Surrogate-model predictions for materials that may not exist (not first-principles results)

At the ML model of the study of a defect (r²SCAN+rVV10, against HSE06's band edges) level, the H_{i} defect in AgAlBeSe3 in Cm (remark: further charges may be stable) shows a defect formation energy at mid-gap under the most favorable growth conditions of 1.53 eV. According to an ML model of the study of a defect (r²SCAN, against HSE06's band edges), interstitial H in Zn4Se3S in R3m (remark: further charges may be stable) has a defect formation energy at mid-gap under the most favorable growth conditions of 2.02 eV. According to ML-r²SCAN with HSE06 band edges, the H_{i} defect in AgGaMg2S4 in I-4 (at the allowed chemical potentials that minimize its formation energy) (remark: further charges may be stable) has a formation energy for E_F in the middle of the band gap of 1.64 eV. According to ML-r²SCAN+rVV10 with HSE06 band edges, Zr on La's site in LaBi3O6 in P21 (in the growth that favours it most) (remark: further charges may be stable) has a formation energy for E_F in the middle of the band gap of 0.54 eV. At the ML-r²SCAN with HSE06 band edges level, interstitial I in FrAs4O6I in P6/mmm (in the growth that favours it most) (remark: further charges may be stable) shows a formation energy for E_F in the middle of the band gap of 2.90 eV. According to an ML model of the study of a defect (r²SCAN+rVV10, against HSE06's band edges), the H_{i} defect in AgI5Rb6 in P-3m1 (remark: further charges may be stable) has a defect formation energy at mid-gap under the most favorable growth conditions of 1.69 eV. According to an ML model of the study of a defect (r²SCAN, against HSE06's band edges), the Rh_{Nb} defect in BiNbO4 in Cc (remark: further charges may be stable) has a defect formation energy at mid-gap under the most favorable growth conditions of 0.32 eV. At the ML-r²SCAN with HSE06 band edges level, the Mg_{La} defect in BLaO3 in P2_1/m (at the allowed chemical potentials that minimize its formation energy) (remark: further charges may be stable) shows a formation energy for E_F in the middle of the band gap of 0.95 eV.